ML-r2SCAN meta-GGA predicts that In3SnBi4Pd20 (space group P-3m1) has a universal anisotropy index A^U of 0.281.

ML-r2SCAN+U gives NaFe2AsO4 (space group C2/c, monoclinic) an electron effective mass along c of 0.74 m0.

ML-r2SCAN+U gives Cs2Co3Cl8 (space group R-3m, rhombohedral) an energy offset of the next same-spin conduction band of 0.03 eV.

ML-r2SCAN+SOC predicts that Li4CoFeS4 (space group Pm, monoclinic) has an energy separation of the spin-split valence bands of 0.28 meV.